# Learned estimates of DFT results for materials that may not exist

| compound | symmetry | theory | zero-point energy (ZPE) [meV atom⁻¹] |
|---|---|---|---|
| triclinic GeIn2SeS3 | P1, #1 | ML-r2SCAN+rVV10 | 32 |
| cubic V3B7O13I | F-43c, #219 | ML-r2SCAN+U | 113 |